Machine-learning estimates for known or invented materials (not simulated directly)

crystal	functional	remark	hole barrier from the first layer into the second [eV]
AlAs0.25P0.75/GaAs interface on a (001) In0.5625Al0.4375P substrate	ML-HSE06 with spin–orbit coupling	this method failed a lab check	-0.79
In0.875Ga0.125Sb/InAs0.625P0.375 interface on a (110) Al0.25Ga0.75Sb substrate	ML-HSE06 with spin–orbit coupling	this method failed a lab check	1.02
Hg0.6875Cd0.0625Mg0.25S0.6875Te0.3125/CdTe interface on a (110) ZnTe substrate	ML-HSE06 with spin–orbit coupling	this method failed a lab check	-0.65
Ge0.90625Sn0.09375/Al0.5Ga0.5As interface on a (001) Si0.75Ge0.25 substrate	ML-HSE06 with spin–orbit coupling	this method failed a lab check	1.11
GaP0.5625Sb0.4375/Al0.875Ga0.125As0.9375Sb0.0625 on GaAs(001)	ML-HSE06 with spin–orbit coupling	this method failed a lab check	0.69
Al0.625Ga0.375As/In0.375Ga0.625As interface on a (110) Ge substrate	ML-HSE06 with spin–orbit coupling	this method failed a lab check	-0.54
In0.4375Ga0.5625As/GaAs0.8125P0.1875 on GaAs(001)	ML-HSE06 with spin–orbit coupling	this method failed a lab check	0.23
In0.625Ga0.375As0.125P0.875/In0.5625Al0.4375As on InP(001)	ML-HSE06 with spin–orbit coupling	this method failed a lab check	-0.03
CdS0.4375Se0.5625/Zn0.125Cd0.1875Mg0.6875Se interface on a (001) Zn0.125Cd0.875Se substrate	ML-HSE06 with spin–orbit coupling	this method failed a lab check	0.27
ZnSe0.5625Te0.4375/In0.625Ga0.375As0.625Sb0.375 interface on a (001) InP substrate	ML-HSE06 with spin–orbit coupling	this method failed a lab check	-0.91
Al0.5Ga0.5Sb/Zn0.9375Cd0.0625Te interface on a (001) Al0.0625Ga0.9375Sb substrate	ML-HSE06 with spin–orbit coupling	this method failed a lab check	0.54
In0.5Ga0.5P/In0.3125Ga0.6875P on In0.125Al0.875As(001)	ML-HSE06 with spin–orbit coupling	this method failed a lab check	-0.09
In0.5625Al0.4375As0.9375P0.0625/GaAs0.875Sb0.125 interface on a (001) InP substrate	ML-HSE06 with spin–orbit coupling	this method failed a lab check	-0.52
GaAs0.5Sb0.5/Zn0.5625Cd0.4375Se interface on a (001) AlP substrate	ML-HSE06 with spin–orbit coupling	this method failed a lab check	1.45
Si/Ge0.96875Sn0.03125 on Ge(001)	ML-HSE06 with spin–orbit coupling	this method failed a lab check	-0.59
In0.5Ga0.5As/In0.3125Al0.25Ga0.4375As0.1875P0.8125 on InP(001)	ML-HSE06 with spin–orbit coupling	this method failed a lab check	0.24
AlSb/In0.1875Al0.8125As0.6875Sb0.3125 interface on a (110) AlAs0.625Sb0.375 substrate	ML-HSE06 with spin–orbit coupling	this method failed a lab check	0.58
GaSb/In0.625Ga0.375As0.5Sb0.5 on InAs(110)	ML-HSE06 with spin–orbit coupling	this method failed a lab check	0.22
InAs/InAs0.0625P0.9375 interface on a (110) InAs substrate	ML-HSE06 with spin–orbit coupling	this method failed a lab check	0.25
In0.5625Ga0.4375As/In0.125Al0.1875Ga0.6875As0.8125P0.1875 interface on a (001) GaAs substrate	ML-HSE06 with spin–orbit coupling	this method failed a lab check	0.36
In0.6875Al0.3125As0.625P0.375/Al0.75Ga0.25As interface on a (001) In0.875Ga0.125P substrate	ML-HSE06 with spin–orbit coupling	this method failed a lab check	0.02
Al0.6875Ga0.3125As0.5P0.5/AlP0.625Sb0.375 interface on a (110) GaAs substrate	ML-HSE06 with spin–orbit coupling	this method failed a lab check	-0.51
InAs0.375P0.625/Al0.75Ga0.25As0.0625Sb0.9375 interface on a (001) In0.6875Al0.3125As substrate	ML-HSE06 with spin–orbit coupling	this method failed a lab check	-0.66
In0.625Al0.1875Ga0.1875Sb/Hg0.5625Mg0.4375Te interface on a (110) InSb substrate	ML-HSE06 with spin–orbit coupling	this method failed a lab check	0.62